{"compound": "Al3 B4 Li3 S12", "space_group": "Pmn21", "method": "ML-r2SCAN+rVV10 and r2SCAN", "hole effective mass including the polaron correction [m₀]": 3.7}
{"compound": "Ge3 La1 Si1 Sr1", "space_group": "P-1", "method": "ML-r2SCAN", "optical dielectric constant (real part, 633 nm)": 1}